Crystal  Space group  System  Theory  Remark  Result
Cu(111) on top of LaScO$_3$(010) (orthorhombic perovskite structure)  -  -  ML-r2SCAN+rVV10 with HSE06 band edges  -  electron barrier 3.28 eV
Sn$_3$Fe in contact with a-SiO$_2$  -  -  ML-r²SCAN  a learned potential made the glass; this method failed a lab check  effective work function 4.23 eV
Pt$_3$Sn(111) on top of Sc$_2$O$_3$(110) (bixbyite structure)  -  -  ML-r2SCAN+rVV10 with HSE06 band edges  -  electron barrier 2.86 eV
GdSeF  P4/nmm  -  ML-HSE06  -  electronic permittivity 6.00
GeHfO12W2Zn2  P1, no. 1  -  ML-r2SCANh  -  formation energy -2.34 eV per atom
Cu$_2$ZrO$_5$  Fdd2  V$_{\mathrm{O}}$, in the growth regime where the defect forms most readily  ML-r2SCAN with HSE06 band edges  further charges may be stable  formation energy with Fermi level in mid gap 0.54 eV
amorphous La60Lu40 oxynitride with 27% N  -  -  ML-r2SCAN+rVV10  a learned potential made the glass  formation energy -3.02 eV/atom
Sc2Ti3O9  C2/m  -  ML-r2SCAN, with HSE06's ε∞  -  static dielectric constant 87
Hg$_{0.25}$Mg$_{0.75}$S$_{0.75}$Te$_{0.25}$/Zn$_{0.875}$Cd$_{0.125}$S$_{0.75}$Te$_{0.25}$ heterojunction, pseudomorphic on Zn$_{0.75}$Cd$_{0.25}$Se(001)  -  -  ML-HSE06+SOC  this method failed a lab check  hole barrier from the first layer into the second -0.30 eV
cubic antiperovskite Sr$_3$BiN  -  O$_{\mathrm{Bi}}$  ML-HSE06  further charges may be stable  transition level above valence band (+1/0) 0.53 eV
Cs(110)/CaSiO$_3$(100) [Pm$\bar{3}$m] interface, fit 2  -  -  ML-r2SCAN+rVV10 with HSE06 band edges  this method failed a lab check  electron barrier 1.15 eV
F-43m NiMnSb(111) on R-3c LaAlO3(11-20)  -  -  ML-r2SCAN+rVV10 with HSE06 band edges  this method failed a lab check  electron barrier 1.32 eV
RuGe$_2$H$_6$  R$\bar{3}$  -  ML-HSE06  -  predicted band gap 2.70 eV
Li$_2$CaMn$_3$Nb$_2$O$_{10}$  P1  (10$\bar{1}$) slab, from the bulk band edges  ML-r²SCAN  -  ionization energy 4.19 eV
Ag$_2$AlGaTe$_4$  I$\bar{4}$  -  ML-r2SCAN+rVV10  -  bulk modulus 49.6 GPa
NbS$_2$Br$_2$ (2L)  -  -  ML-r2SCAN+rVV10  this method failed a lab check  work of separation 0.224 J/m²
melt-quenched amorphous Se$_{0.64}$As$_{0.27}$Ge$_{0.09}$  -  -  ML-r2SCAN+D3  a learned potential made the glass  formation energy -0.07 eV/atom
BaHfP$_2$  R$\bar{3}$m  -  ML-r²SCAN  -  shear modulus 50 GPa
MgAl$_2$C$_2$(0001)/PbSe(100) junction  -  -  ML-r2SCAN+rVV10 with HSE06 band edges  -  valence offset (film less substrate) 0.22 eV
largely disordered SrZr on amorphous ZrO2  -  -  ML-r²SCAN  a learned potential made the glass  unrelaxed work of separation 3.89 J/m²
amorphous Ga42In34Se24 oxide  -  -  ML-r2SCAN+rVV10  a learned potential made the glass  formation energy -1.79 eV/atom
LaMnSbO$_6$  P312  -  ML-PBEsol  -  bulk modulus 147 GPa
PdPuCl$_6$  R$\bar{3}$  (01$\bar{1}$2) slab  ML-r2SCAN+rVV10  -  ionization energy 7.38 eV
TiGa$_3$Ge$_5$Ir$_3$Rh$_3$  P6$_3$/mmc  (0001) slab  ML-r²SCAN  -  work function 4.75 eV